A fitted model's guesses for known or invented materials (not calculations).

At the ML-HSE06 level, As_S in ZrS₃ [P2₁/m] (remark: further charges may be stable) shows a transition level above valence band (0/-1) of 1.34 eV.
At the ML-DD-RSH-CAM level, V_Ba in Al₃Ba₃Ge₂SbO₁₄ [P321] (remark: further charges may be stable) shows a transition level above valence band (0/-1) of 2.44 eV.
At the ML-DD-RSH-CAM level, V_Ba in GaAu₃BaS₄ [P2₁2₁2₁] (remark: further charges may be stable) shows a transition level above valence band (0/-1) of 0.22 eV.
At the ML-r2SCAN with HSE06 band edges level, Al_Si in Ga₂MgSiN₄ [I4̄2m] (remark: further charges may be stable) shows a transition level above valence band (0/-1) of 0.86 eV.
According to ML-r2SCAN with HSE06 band edges, Al on Ge's site in Ge5Si11 [Cm] (remark: further charges may be stable) has a transition level above valence band (0/-1) of 0.02 eV.
According to ML-r2SCAN with HSE06 band edges, C_O in SrN₂O₆ [Pa3̄] (remark: further charges may be stable) has a transition level above valence band (0/-1) of 4.29 eV.
According to ML-r2SCAN with HSE06 band edges, Zn_S in Zn₁₂Mg₃Na₄S₁₇ [I4̄2m] (remark: further charges may be stable) has a transition level above valence band (0/-1) of 2.97 eV.
According to ML-r2SCAN+rVV10 with HSE06 band edges, Zn_Al in ordered In₀.₇₅Al₀.₂₅Sb [P4̄3m] (remark: further charges may be stable) has a transition level above valence band (0/-1) of 0.01 eV.
At the ML-r2SCAN with HSE06 band edges level, N_O in Al₂BaSb₂O₇ [R32] (remark: further charges may be stable) shows a transition level above valence band (0/-1) of 2.13 eV.
At the ML-HSE06 level, Mo_Se in ordered ZnTe₀.₁₂₅Se₀.₈₇₅ [P4̄m2] (remark: further charges may be stable) shows a transition level above valence band (0/-1) of 1.32 eV.
At the ML-HSE06 level, interstitial F in Cs2KMg2F7 [I4/mmm] (remark: further charges may be stable) shows a transition level above valence band (0/-1) of 2.61 eV.
At the ML-HSE06 level, N_O in IrY₃O₆ [R3̄] (remark: further charges may be stable) shows a transition level above valence band (0/-1) of 0.87 eV.
At the ML-r2SCAN+rVV10 with HSE06 band edges level, Cr_Al in AlInTe₃ [Cc] (remark: further charges may be stable) shows a transition level above valence band (0/-1) of 0.73 eV.
At the ML-HSE06 level, Mg on Al's site in GaAl7N8 [Cm] (remark: further charges may be stable) shows a transition level above valence band (0/-1) of 0.67 eV.
At the ML-r2SCAN with HSE06 band edges level, Li on Sr's site in Sr3ZrO5 [Pnma] (remark: further charges may be stable) shows a transition level above valence band (0/-1) of 1.10 eV.
According to ML-DD-RSH-CAM, V_Rb in RbCa₂HP₂O₈ [P1̄] (remark: further charges may be stable) has a transition level above valence band (0/-1) of 2.52 eV.
According to ML-DD-RSH-CAM, Ni on La's site in La4Ti5VNi2O20 [C2/c] (remark: further charges may be stable) has a transition level above valence band (0/-1) of 1.08 eV.
According to ML-HSE06, Al_Hf in yavapaiite-type BaHfP₂O₈ (remark: further charges may be stable) has a transition level above valence band (0/-1) of 0.88 eV.
According to ML-r2SCAN+rVV10 with HSE06 band edges, Er_Mo in MoS₂ [P6₃/mmc] (remark: further charges may be stable; 4f levels left out) has a transition level above valence band (0/-1) of 0.17 eV.
According to ML-r2SCAN with HSE06 band edges, N_O in Al₂La₂SrO₇ [I4/mmm] (remark: further charges may be stable) has a transition level above valence band (0/-1) of 1.88 eV.
At the ML-HSE06 level, Eu_Al in AlLaCO [P6₃mc] (remark: further charges may be stable) shows a transition level above valence band (0/-1) of 1.23 eV.
According to ML-DD-RSH-CAM, K on Ba's site in BaAgRhF6 [P312] (remark: further charges may be stable) has a transition level above valence band (0/-1) of 2.56 eV.
According to ML-DD-RSH-CAM, In_Ge in Ge₄O₇ [P4̄3m] (remark: further charges may be stable) has a transition level above valence band (0/-1) of 2.94 eV.